Rough figures, taken from calculations and perturbed at random

formula & symmetry & case & functional & remark & result \\
\hline
baddeleyite-type HfO2 & - & La_Hf-N_O & approximate HSE06 & La_Hf–N_O(0) has rearranged away from the named sites; the host may rearrange around La_Hf–N_O(0) & (0/2-) CTL above the VBM 1.85 eV \\
HfZrO4 & Pc & Al on Hf's site next to W on Hf's site, an ordered alloy & approximate HSE06 & - & pairing energy (Al_Hf[-] + W_Hf[0] ⇌ (Al_Hf–W_Hf)[-], positive means attraction) 0.49 eV \\
BN & F-43m & Na migration by the interstitial mechanism, zinc-blende, charge +1 & approximate r2SCAN & - & migration energy (Em) for three-dimensional transport 1.26 eV \\
wurtzite BeO & - & migration of the vanadium interstitial, +2 charge state, unpaired electrons: 3 & approximate r2SCAN & - & E_mig within the (0 0 1) plane 1.61 eV \\